These calculated values have been blurred a little, so none is exact.

System: SnS on Bi2Te2S (remark: this method failed a lab check: barrier for holes); functional: approximate r2SCAN+rVV10 with HSE06 band edges; barrier height for holes going from Bi2Te2S to SnS: about -0.36 eV.
Within approximate HSE06, the energy to move the dopant from the main interface site to the In site in the third atomic layer of InP for Fe_Al or Fe_In at the In0.5Al0.5As/InP(001) interface (1.43×10¹⁴ per cm²) comes to about 0.0 eV.
In approximate r2SCAN (VASP, unrelaxed, cutoff ev: 450, datasets: semicore, k points: 2), the segregation energy ΔE_seg vs. bulk associated with the selenium dopant replacing silicon at film site 13, next to 6 Ti and 1 Si atoms, in sample 8 of an amorphous Ti0.50Si0.50 contact to silicon is about -2.7 eV.
Modelling the Bi2Se3(0001)/Ag2GeS3(100) heterojunction with approximate r2SCAN+rVV10 with HSE06 band edges, one finds that the barrier height for holes going from Bi2Se3 to Ag2GeS3 is 0.29 eV.
In this work, the relative energy (P site in the 2nd atomic layer of In0.5Ga0.5P vs. main interface site) for Se_As or Se_P at the In0.5Ga0.5P/GaAs(001) interface (1.56×10¹⁴ per cm²) at the approximate r²SCAN level is 0.01 eV.
The approximate r²SCAN functional places the Q (diffusion) for migration of the Mo_Rh–Vac_Rh pair in Rh at about 3.46 eV.
In the approximate r²SCAN description of N replacing Ge or Si at the interface between Si0.75Ge0.25 and the Si(001) substrate (1.69×10¹⁴ per cm²) (remark: another sort of site lies lower; the alloy is an ordered stand-in; a nearly equal site gives another shift), the energy difference, interstitial in the Si interior minus principal interface site is -0.1 eV.
Method: approximate HSE06; property: pair binding energy (neutral defects, positive if bound); structure: the Ta–Al complex (Ta_Hf–Al_Hf) in ordered Hf0.5Zr0.5O2 (Pc, an ordered alloy); value: about 4.37 eV.
For an amorphous Ti0.50(Si,Ge)0.50 contact to Si0.5Ge0.5 (sample 11) with one Ge atom in the film (site 3, coordinated to 1 Ti and 3 Ge) replaced by As, the approximate r2SCAN (VASP, relaxed) segregation energy ΔE_seg vs. bulk is -1.4 eV.
